Machine-learning estimates, not calculations

| Formula | Space group | Case | Theory | Remark | Charge-state transition level (+2/0) under the CBM [eV] |
|---|---|---|---|---|---|
| wurtzite aluminum nitride | P6₃mc, no. 186 | hydrogen-selenium pair (Hᵢ–Se(N)) | ML-estimated HSE | shallow levels aren't counted | 2.99 |